Estimates, from a fitted model

Columns: ML-estimated T_m [kelvin]; ML-estimated volume per atom [Å³]; ML-estimated shear modulus μ [GPa]
Pbca ErI2: 1100 36.3 11
trichloramine (Pnma, no. 62): 190 25.2 4.3
Yb3Si6Ni6Hg: 1600 15.02 56
Te3In2IAu: 920 34.1 12
Br4GeBi3: 570 33.3 8
BiTi: 1400 23.6 39
RbS2: 660 30.3 6.8
RbCd2: 570 33.3 7.0